Formula  Symmetry  System  Theory  Remark  Result
single-layer MoS2 channel with an a-Lu2Ti2O7 dielectric  -  -  ML-r2SCAN with hybrid band edges  a learned potential made the glass; this method failed a lab check  electron barrier 1.9 eV
LuTeO3F  No. 11  point defect V_{F}  ML-DD-RSH-CAM  further charges may be stable  transition level above valence band (0/-1) 5.8 eV
melt-quenched amorphous La–Si–Lu–O–N (29.6 at.% La, 10.9 at.% Si, 3 at.% Lu, 28.3 at.% O and 28.3 at.% N)  -  -  ML-r2SCAN+rVV10  a learned potential made the glass  density 5.9 g/cm³
amorphous Y0.7Sc0.3O1.09N0.27 on GaN  -  -  ML-r2SCAN with hybrid band edges  a learned potential made the glass; this method failed a lab check  electron barrier 1.2 eV
(100)-oriented In2Rh6C surface  No. 225  -  an ML model of the study of adsorption in HSE06+D4 (starting from r2SCAN's structures)  -  adsorption energy of S by HSE06+D4 -2.4 eV
TiN(001)/TiO2-terminated SrTiO3(001) stack  -  -  ML-r2SCAN+rVV10 with HSE06 band edges  -  electron barrier 0.0 eV
WSnAg6Se8  No. 216  point defect Ga_{Sn}  ML-r2SCAN with HSE06 band edges  further charges may be stable  transition level above valence band (0/-1) 0.1 eV
(001)-oriented Pt2Pd8Re2Al5 surface  No. 123  -  ML-DFT (r2SCAN)  -  work function 4.8 eV
La2Pd6P3  P-62m  -  ML-DFT (r2SCAN)  without LO-TO splitting  highest zone-center phonon frequency 340 cm-1
Al2Mg4Te7  No. 5  -  ML-r2SCAN+rVV10  -  formation energy -0.8 eV/atom
Fm-3m Co2MnGe(110) on I-42d CuAlS2(101)  -  -  ML-r2SCAN+rVV10  this method failed a lab check  work of separation 1.5 J/m²
Sr2LaAsO6  R-3  -  ML-DFT (r2SCAN)  -  formation energy -2.8 eV/atom
(110)-oriented BaSr3O surface  No. 221  -  ML-r2SCAN+rVV10  -  work function 2.6 eV
In0.3125Ga0.6875As/In0.5Al0.5As heterojunction, (001) orientation, at the in-plane lattice constant of InP  -  -  ML-HSE06 + SOC  this method failed a lab check  hole barrier from the first layer into the second 0.3 eV
Co4Ir3  No. 139  -  ML-DFT (r2SCAN)  -  shear modulus 136 GPa
KPdF5  P212121  (100) surface  ML-DFT (r2SCAN)  -  ionization energy 8.2 eV
(221)-oriented Sb3S2Se2 surface  No. 12  -  ML-r2SCAN+rVV10  -  surface energy 0.2 J/m2
GaAs0.3125Sb0.6875/Al0.4375Ga0.5625As on InAs(001)  -  -  ML-HSE06 + SOC  this method failed a lab check  electron barrier from the first layer into the second 0.1 eV
RuNaK2F6  No. 14  -  ML-DFT (r2SCAN)  without LO-TO splitting  highest zone-center phonon frequency 558 cm-1
L12 VRh3(110)/rhombohedral RbLaSe2(10-14) stack  -  -  ML-r2SCAN+rVV10  this method failed a lab check  work of separation 1.7 J/m²
WMnSrO6  No. 2  at T = 300 K  ML-r2SCAN+U  -  isotopically pure lattice thermal conductivity 5 W/(m K)
fluorite-type PrH2(111)/sodalite-type Ca4Al6O13(100) interface  -  -  ML-r2SCAN+rVV10 with HSE06 band edges  this method failed a lab check; 4f levels left out  electron barrier 0.6 eV
Y2Te3O12  No. 32  point defect H_{i}  ML-r2SCAN with HSE06 band edges  further charges may be stable  transition level above valence band (+1/0) 3.2 eV
Mo2Ga2ScLaO12  No. 82  -  ML-r2SCANh  -  formation energy -2.6 eV/atom
Ba2SnTe4  P21/m  -  ML-r2SCAN+rVV10  without LO-TO splitting  highest zone-center phonon frequency 196 cm-1
AlN(000-1)–Cu2Sb interface  -  -  ML-r2SCAN with HSE06 band edges  this method failed a lab check  electron barrier 3.4 eV
CoPdAu2  Pmmn  (100) surface  ML-DFT (r2SCAN)  -  work function 5.0 eV
Ag2Y2O2SeS  P4mm  -  ML-DFT (r2SCAN)  -  mean electron effective mass 0.3 m_e
Ta2O9Ge2  No. 12  -  ML-r2SCAN+D4  -  estimated band gap 4.0 eV
amorphous Si84Sc16 oxynitride with 12% N  -  -  ML-DFT (r2SCAN)  a learned potential made the glass  estimated gap with tail states 3.7 eV
LaYO3/Ba0.5Pb0.5TiO3 heterojunction, (001) orientation, at the in-plane lattice constant of Ba0.5Pb0.5TiO3  -  -  an ML model of a dielectric-dependent hybrid + SOC  this method failed a lab check  hole barrier from the first layer into the second -0.8 eV
Ga2SiO3  No. 2  neutral point defect V_{O}, O-rich chemical potentials  ML-DFT (r2SCAN)  -  formation energy 5.0 eV